Rough figures, taken from calculations and perturbed at random

## Sc$_2$O$_3$ (space group Ia-3, no. 206), germanium hopping between interstitial positions, bixbyite, 4+ charge state
approximate r2SCAN results
3D migration barrier: 1.61 eV

## baddeleyite-type HfO$_2$, lanthanum–indium defect pair (La$_{\mathrm{Hf}}$–In$_{\mathrm{Hf}}$)
approximate HSE06 results
pairing energy (In$_{\mathrm{Hf}}$′ + La$_{\mathrm{Hf}}$′ -> (In$_{\mathrm{Hf}}$-La$_{\mathrm{Hf}}$)′′, energy cost of separating the pair): -0.16 eV

## antiferrodistortive SrTiO$_3$, hydrogen–niobium defect pair (H$_{\mathrm{i}}$–Nb$_{\mathrm{Ti}}$)
approximate HSE06 results
remark: sensitive to the host's soft mode; the perfect host can distort, which the reference lacks
pairing energy (Nb$_{\mathrm{Ti}}^{•}$ + H$_{\mathrm{i}}^{•}$ -> (Nb$_{\mathrm{Ti}}$-H$_{\mathrm{i}}$)$^{••}$, energy cost of separating the pair): -0.29 eV

## cubic Y$_2$O$_3$ (space group Ia-3, no. 206), vacancy–silicon defect pair (V$_{\mathrm{Y}}$–Si$_{\mathrm{Y}}$)
approximate HSE06 results
remark: Si_Y–v_Y(+2) can rearrange into a lower defect; the host may rearrange around Si_Y–v_Y(+2); a lower state of Si_Y–v_Y(+2) may be missing; the host may rearrange around v_Y(+1)
pairing energy (Si$_{\mathrm{Y}}^{•}$ + V$_{\mathrm{Y}}^{•}$ -> (Si$_{\mathrm{Y}}$-V$_{\mathrm{Y}}$)$^{••}$, energy cost of separating the pair): 1.47 eV

## m-ZrO$_2$, vacancy–germanium defect pair (V$_{\mathrm{O}}$–Ge$_{\mathrm{Zr}}$)
approximate HSE06 results
pairing energy (Ge$_{\mathrm{Zr}}$′′ + V$_{\mathrm{O}}^{•}$ -> (Ge$_{\mathrm{Zr}}$-V$_{\mathrm{O}}$)′, energy cost of separating the pair): 1.77 eV

## w-AlN, hafnium–beryllium defect pair (Hf$_{\mathrm{Al}}$–Be$_{\mathrm{Al}}$)
approximate HSE06 results
(0/−1) acceptor level below the conduction band: -0.1 eV

## hafnon (HfSiO$_4$), vacancy–titanium defect pair (V$_{\mathrm{Si}}$–Ti$_{\mathrm{Hf}}$)
approximate HSE06 results
remark: Ti_Hf–v_Si can rearrange into a lower defect; v_Si can rearrange into a lower defect
pairing energy (Ti$_{\mathrm{Hf}}^{×}$ + V$_{\mathrm{Si}}$′′′ -> (Ti$_{\mathrm{Hf}}$-V$_{\mathrm{Si}}$)′′′, energy cost of separating the pair): 0.96 eV

## diamond cubic Si, fluorine–gallium defect pair (F$_{\mathrm{i}}$–Ga$_{\mathrm{Si}}$)
approximate HSE06 results
pairing energy (neutral defects, energy cost of separating the pair): 1.96 eV